formula, functional, remark, separation work [J/m^2]
Bi (0001) coating on Mo-terminated Mo₃Si (001) (A15 type), ML-r²SCAN+rVV10, this method failed a lab check, 1.71